Surrogate-model predictions

Formula  Space group  System  Method  Binding energy for As_O(+7) + Na_i(+1) → As_O–Na_i(+8) [eV]
monoclinic HfO2  P21/c  As_O-Na_i pair  ML-estimated HSE06  -1.04